## ZnCr2O4(100) on RbErO2(10-14)
ML-r2SCAN+rVV10 with HSE06 band edges results
remark: 4f levels left out
valence-band offset (ZnCr2O4 minus RbErO2): -0.4 eV

## SrBi2O4(100) on ZnSiAs2(101)
ML-r2SCAN+rVV10 with HSE06 band edges results
valence-band offset (SrBi2O4 minus ZnSiAs2): -1.7 eV

## SrHfO3(001) on GaP(110)
ML-r2SCAN+rVV10 with HSE06 band edges results
valence-band offset (SrHfO3 minus GaP): -3.2 eV

## C2/c Nb2O5(100) on Pnma CaTiO3(001)
ML-r2SCAN+rVV10 with HSE06 band edges results
valence-band offset (Nb2O5 minus CaTiO3): 0.2 eV

## CuGaTe2(110) on WSe2(0001), coincidence cell 2
ML-r2SCAN+rVV10 with HSE06 band edges results
valence-band offset (CuGaTe2 minus WSe2): 0.1 eV

## BeO(0001)A on MgTe(11-20)
ML-r2SCAN+rVV10 with HSE06 band edges results
valence-band offset (BeO minus MgTe): -3.6 eV

## LiCl(100) on Ag3PO4(110)
ML-r2SCAN+rVV10 with HSE06 band edges results
valence-band offset (LiCl minus Ag3PO4): -1.5 eV

## GdNbO4(010) on TlF3(010)
ML-r2SCAN+rVV10 with HSE06 band edges results
remark: 4f levels left out
valence-band offset (GdNbO4 minus TlF3): 2.1 eV

## Pm-3m SrTiO3(100) on C2/c LuNbO4(22-1), fit 2
ML-r2SCAN+rVV10 with HSE06 band edges results
valence-band offset (SrTiO3 minus LuNbO4): 0.8 eV

## RbErO2(10-11) on ScAlN2(010) [wurtzite (10-10)]
ML-r2SCAN+rVV10 with HSE06 band edges results
remark: 4f levels left out
valence-band offset (RbErO2 minus ScAlN2): -2.2 eV

## MgO(100) on SnO2(100)
ML-r2SCAN+rVV10 with HSE06 band edges results
valence-band offset (MgO minus SnO2): 0.6 eV

## BaSe(100) on CdSnAs2(110)
ML-r2SCAN+rVV10 with HSE06 band edges results
valence-band offset (BaSe minus CdSnAs2): -1.0 eV